Task: estimate the ML-r²SCAN+rVV10 result for the (111) surface of Ti3MoZn2 (space group P4/mmm).
Answer: work function φ 4.01 eV

Task: estimate the ML-DFT-r2SCAN result for the (112) face of Au5InLa (space group #119).
Answer: work function φ 4.06 eV

Q: What does ML-DFT-r2SCAN give for the (001) face of As2NbReS2 (space group #140)?
A: The work function φ is 5.27 eV.

Task: estimate the ML-DFT-r2SCAN result for the (100) face of AgMg4Zr (space group #216).
Answer: work function φ 3.67 eV

Task: estimate the ML-DFT-r2SCAN result for the (170) face of Sn3Tb2Zn2 (space group #63).
Answer: work function φ 4.07 eV

Task: estimate the ML-DFT-r2SCAN result for the (110) surface of Mo3Si (space group Pm-3n).
Answer: work function φ 4.57 eV

Task: estimate the ML-DFT-r2SCAN result for the (100) face of RhY4 (space group #12).
Answer: work function φ 2.97 eV

Task: estimate the ML-DFT-r2SCAN result for the (201) face of CuGe2Ta2 (space group #127).
Answer: work function φ 4.52 eV

Q: What does ML-DFT-r2SCAN give for the (010) face of NbNiTi (space group #63)?
A: The work function φ is 4.24 eV.

Task: estimate the ML-DFT-r2SCAN result for the (10-11) face of Ag6BaF12 (space group #166).
Answer: work function φ 6.27 eV

Q: What does ML-DFT-PBEsol give for the (017) face of Ca6Hf6N35Ti20 (space group #71)?
A: The work function φ is 2.95 eV.

Q: What does ML-DFT-r2SCAN give for the (011) face of AuCa2Si2 (space group #71)?
A: The work function φ is 2.90 eV.

Q: What does ML-r²SCAN+rVV10 give for the (0001) face of CaTe8Ti4 (space group #166)?
A: The work function φ is 3.00 eV.

Task: estimate the ML-DFT-r2SCAN result for the (110) surface of Ba2AuBi5 (space group I4mm).
Answer: work function φ 3.53 eV

Q: What does ML-DFT-r2SCAN give for the (20-25) face of Pd3RhZr2 (space group #166)?
A: The work function φ is 3.98 eV.

Task: estimate the ML-DFT-r2SCAN result for the (101) face of Ag2AlY3 (space group #123).
Answer: work function φ 3.19 eV